Machine-learning estimates, not calculations

1. low quartz (SiO2), As–F defect pair (As_O–F_i): ML-predicted HSE06 hybrid DFT (remark: shallow levels aren't counted) (+2/+3) charge transition level above the VBM 0.23 eV